| Compound | Space group | Method | Resistivity at 300 K [μΩ cm] |
|---|---|---|---|
| cerium rhodium boride (CeRh4B4) | P42/nmc, no. 137 | ML-r²SCAN | 85 |